Estimated by a model fitted to DFT

Calculations on the tetragonal XeF₂(101)/cubic KBr(100) interface with ML-predicted r2SCAN+rVV10 yield a work per unit area to separate the interface into two free surfaces of 0.2 J m-2.
With ML-predicted r2SCAN+rVV10, we obtain for P42/mnm TaO2(100) on Pm-3n Nb3Ge(111) a work per unit area to separate the interface into two free surfaces of 2.1 J m-2.